Estimated by a model fitted to DFT

ML-estimated HSE run on monoclinic HfO2 in P2_1/c, monoclinic, (Re(Hf) + Zr(Hf)) complex (remark: shallow levels aren't counted) finished: E(0/+1) - E_VBM = 3.72 eV
estimated HSE run on 4H-SiC in P6_3mc, hexagonal, (Sn(C) + Sn(Si)) complex (remark: shallow levels aren't counted) finished: E(+1/+2) - E_VBM = 0.34 eV
surrogate HSE run on HfZrO4 in Pc, Ge on Zr's site next to W on Hf's site, an ordered alloy (remark: shallow levels aren't counted) finished: E(+2/+3) - E_VBM = 0.35 eV